Pt3B2S2 (No. 166) was studied in ML-r2SCAN, where its lowest plasmon energy ħω_pl equals 21 eV.